Machine-learning estimates, not calculations

surrogate r2SCAN predicts that the +1 state of diffusing Sb interstitials in fluorite CaF2 has a long-range migration barrier of 1.16 eV.
ML-predicted r2SCAN predicts that F migration by the interstitial mechanism in GaN (space group P63mc) (wurtzite, charge +1) has a diffusion barrier of 1.69 eV.
ML-estimated r2SCAN predicts that Zr_int [+1] in bulk 2H-WSe2 has a migration barrier of 1.81 eV.
surrogate r2SCAN gives F migration by the interstitial mechanism in AlAs (space group F-43m) (zinc-blende, charge +1) a migration enthalpy of 1.41 eV.